* tetragonal CrO$_{2}$ (110) on a tetragonal Zr$_{5}$Te$_{4}$ (100) substrate: ML-r2SCAN+rVV10 (remark: this method failed a lab check) work of separation per unit area 2.49 J m⁻²
* praseodymium rhodium germanide Pr$_{2}$Rh$_{2}$Ge (space group C2/c), (110) slab: ML-r²SCAN surface formation energy 1.15 J m⁻²